AlHf<sub>5</sub> in Cmmm, No. 65 / ML-r2SCAN / sunlight absorbed by an opaque piece 38.3 %
Sr3Ga2Al in P21/c / ML-r2SCAN / sunlight absorbed by an opaque piece 46.9 %
GaIn<sub>2</sub>ZnAs<sub>2</sub> in Ibam, No. 72 / ML-r2SCAN / sunlight absorbed by an opaque piece 46.9 %
NbSe in P-6m2 / ML-r2SCAN / sunlight absorbed by an opaque piece 47.4 %
ZnGa6Al2 in P-6m2 / ML-r2SCAN / sunlight absorbed by an opaque piece 9.0 %
AuPt<sub>2</sub>Ge<sub>4</sub> in R-3m, No. 166 / ML-r2SCAN / sunlight absorbed by an opaque piece 33.8 %
Cu<sub>4</sub>ScAsP<sub>2</sub> in P4/nmm, No. 129 / ML-r2SCAN / sunlight absorbed by an opaque piece 48.5 %
ordered Sr<sub>0.5</sub>Ca<sub>0.5</sub>Ni<sub>2</sub> in F-43m, No. 216 / ML-r2SCAN / sunlight absorbed by an opaque piece 40.3 %